According to ML-r²SCAN+rVV10, amorphous Ba₃₆Y₁₄O₃₆N₁₄ (remark: a learned potential made the glass) has a Young's modulus of 43.0 GPa.
According to ML-r²SCAN+rVV10, amorphous tin germanium zinc oxide (Sn₀.₅₂Ge₀.₃₁Zn₀.₁₇O₁.₈₃) (remark: a learned potential made the glass) has a Young's modulus of 104 GPa.
According to ML-r²SCAN+rVV10, amorphous hafnium lanthanum titanium oxide (Hf₀.₅₂La₀.₃₆Ti₀.₁₂O₁.₈₂) (remark: a learned potential made the glass) has a Young's modulus of 112 GPa.
At the ML-r²SCAN+rVV10 level, amorphous Se-Te-As-Sb (22 at.% Te, 18 at.% As and 16 at.% Sb, balance Se) (remark: a learned potential made the glass) shows a Young's modulus of 17.7 GPa.
At the ML-r²SCAN+rVV10 level, amorphous Nb41Sn26Zn26Al7 oxide (remark: a learned potential made the glass) shows a Young's modulus of 97 GPa.
At the ML-r²SCAN+rVV10 level, amorphous B₀.₉₃₂N₀.₀₆₈:H (27 at.% H, ρ = 1.923 g/cm³) (remark: a learned potential made the glass) shows a Young's modulus of 187 GPa.
At the ML-r²SCAN level, amorphous Fe-B-Co-Si (17 at.% B, 9 at.% Co and 8 at.% Si, balance Fe) (remark: a learned potential made the glass; the modulus is about 15% above a fully relaxed glass's) shows a Young's modulus of 174 GPa.
According to ML-r²SCAN+rVV10, amorphous Si73Mg27 oxynitride with 15% N (remark: a learned potential made the glass) has a Young's modulus of 100 GPa.
At the ML-r²SCAN+rVV10 level, amorphous boron lanthanum zirconium oxide (B₀.₇₅La₀.₁₅Zr₀.₁O₁.₅₅) (remark: a learned potential made the glass) shows a Young's modulus of 61 GPa.
At the ML-r²SCAN+rVV10 level, amorphous Te-Mg-S (9 at.% Mg and 5 at.% S, balance Te) (remark: a learned potential made the glass) shows a Young's modulus of 21.0 GPa.
According to ML-r²SCAN+rVV10, amorphous niobium germanium yttrium oxide (Nb₀.₅₄Ge₀.₃₂Y₀.₁₄O₂.₂) (remark: a learned potential made the glass) has a Young's modulus of 69 GPa.
According to ML-r²SCAN+rVV10, amorphous Si₂₇.₅Al₁₃.₆Na₁.₃O₂₀.₇N₃₆.₉ (remark: a learned potential made the glass) has a Young's modulus of 191 GPa.
At the ML-r²SCAN+rVV10 level, amorphous Te-Sn-As-Ga (30 at.% Sn, 13 at.% As and 7 at.% Ga, balance Te) (remark: a learned potential made the glass) shows a Young's modulus of 25.6 GPa.
According to ML-r²SCAN+rVV10, amorphous aluminum silicon lithium sodium oxide (Al₀.₅₈Si₀.₁₇Li₀.₁₇Na₀.₀₈O₁.₃₃₅) (remark: a learned potential made the glass) has a Young's modulus of 102 GPa.
At the ML-r²SCAN+rVV10 level, amorphous La61Hf22Ta17 oxide (remark: a learned potential made the glass) shows a Young's modulus of 93 GPa.
According to ML-r²SCAN+rVV10, amorphous hafnium calcium tantalum oxide (Hf₀.₄Ca₀.₃₁Ta₀.₂₉O₁.₈₃₅) (remark: a learned potential made the glass) has a Young's modulus of 104 GPa.
At the ML-r²SCAN+rVV10 level, amorphous Zr64Cr21Zn15 oxide (remark: a learned potential made the glass) shows a Young's modulus of 114 GPa.
At the ML-r²SCAN+rVV10 level, amorphous Si88Ta12 oxynitride with 50% N (remark: a learned potential made the glass) shows a Young's modulus of 153 GPa.
According to ML-r²SCAN+rVV10, amorphous B72Al22Zn6 oxide (remark: a learned potential made the glass) has a Young's modulus of 47.5 GPa.
At the ML-r²SCAN+rVV10 level, amorphous Hf57La26Si17 oxynitride with 50% N (remark: a learned potential made the glass) shows a Young's modulus of 125 GPa.
At the ML-r²SCAN level, amorphous La₇Ti₂Bi (remark: a learned potential made the glass; the modulus is about 15% above a fully relaxed glass's) shows a Young's modulus of 32.3 GPa.
At the ML-r²SCAN+rVV10 level, amorphous Ge41S51Se8 (remark: a learned potential made the glass) shows a Young's modulus of 25.3 GPa.
According to ML-r²SCAN+rVV10, amorphous B-Si-Au (19 at.% Si and 18 at.% Au, balance B, ρ = 2.069 g/cm³) (remark: a learned potential made the glass) has a Young's modulus of 132 GPa.
At the ML-r²SCAN+rVV10 level, amorphous Si-Li-Ca-O (cation ratio Si:Li:Ca = 77:15:8) (remark: a learned potential made the glass) shows a Young's modulus of 65 GPa.